Estimates, from a fitted model

ML-estimated thermal conductivity [W m⁻¹ K⁻¹]
Ca0.6Sr0.4F2 4.12
K7Mn3F13 2.02
cubic NMgBi (F-43m) 16.4
CsNi2S2 3.60
InAs0.36P0.64 18.0
CrOsAs 8.0
SbI3F8 1.02
AsHg 1.38
Cs7Ge2F15 0.57
cubic Cd2Ge0.1Si0.9 (Fm-3m) 5.7
Cs3Ce2Br9 0.56
F2Si3 6.7
Sc2Na4Si2W4O21 1.81
BaTa2O6 2.54
Tl3SbSe3 0.318
trigonal Cs4V2S7 (P-3m1) 0.76
orthorhombic Ag7Ni2S2 (Imm2) 12.0
BeLi4Ge2Se7 1.99
Ag2Ni3S4 5.8
Y3Sc3Co2Ni2O13 2.62
AlSnTe 9.0
EuY2Se4 1.38
Cd4Na3O20P4Sc3 2.29
K2Cu3Ge4O12 3.75